monoclinic CsInSnGeTe$_4$ (P2$_1$/c, #14)
functional: ML-r2SCAN+rVV10
heat of formation: -0.49 eV atom⁻¹

orthorhombic PaF$_5$ (protactinium pentafluoride) (Cmcm, #63)
functional: ML-r2SCAN+rVV10
effective mass (holes): 3.07 m0

P21/m ZrSe3(001) on F-43m CdS(110)
functional: ML-r2SCAN+rVV10 with HSE06 band edges
VBM of ZrSe$_3$ relative to CdS: 0.54 eV

cubic Sc$_2$O$_3$ (scandium oxide) (Ia$\bar{3}$, #206), migration of the scandium vacancy, ion charge: 3, path: the easiest
functional: ML-HSE06 on a learned potential's paths
diffusion barrier: 2.27 eV

hexagonal Ag$_2$Zn (P$\bar{6}$2m, #189)
functional: ML-LDA
compression modulus: 128 GPa

monoclinic Au$_2$Mn$_3$Al$_9$ (C2/c, #15)
functional: ML-r²SCAN
plasma frequency ω$_p$: 2.23 eV

In$_2$AsP(001) contacted by PdIn
functional: ML-r²SCAN
specific interfacial energy: 0.80 J m⁻²

Hf4Zr3NbZn4Mo4 (P4mm)
functional: ML-r²SCAN
predicted electronic band gap: 0.00 eV

PrPd6Ag6 (Immm, #71)
functional: ML-r²SCAN
plasma frequency ω$_p$: 4.30 eV

orthorhombic CdZn$_4$Se$_4$S (Imm2, #44), substitutional promethium on the zinc site
functional: ML-r2SCAN with HSE06 band edges
remark: further charges may be stable; 4f levels left out
(+1/0) level relative to the valence band maximum: 2.27 eV

rhombohedral MgIn$_3$Ga$_{12}$Ge$_4$Ir$_4$ (R$\bar{3}$m, #166)
functional: ML-r²SCAN
predicted electronic band gap: 0.00 eV

Tm4V2O11 (P-1)
functional: ML-r²SCAN
static ε$_r$: 15.4

junction between SiGe (Ge fraction 0.96875) and In$_{0.3125}$Ga$_{0.6875}$As$_{0.5}$P$_{0.5}$ grown on In$_{0.3125}$Ga$_{0.6875}$As(001)
functional: ML-HSE06 with spin–orbit coupling
remark: this method failed a lab check
CBM of In$_{0.3125}$Ga$_{0.6875}$As$_{0.5}$P$_{0.5}$ relative to Si$_{0.03125}$Ge$_{0.96875}$: 0.13 eV

monoclinic KTaW$_5$S$_{12}$ (Pm, #6)
functional: ML-r2SCAN+rVV10
effective mass (holes): 1.22 m0

face-centered cubic Rh(100)/tetragonal Hf$_3$Si$_2$(100)
functional: ML-r2SCAN+rVV10
remark: this method failed a lab check
ideal work of separation (W$_{sep}$): 5.65 J m⁻²

a-Zr$_{16.1}$La$_{9.9}$Al$_{9.1}$Hf$_{6.2}$O$_{29.3}$N$_{29.3}$
functional: ML-r2SCAN with HSE06's shift
remark: a learned potential made the glass; this method failed a lab check
predicted E$_{Tauc}$: 3.24 eV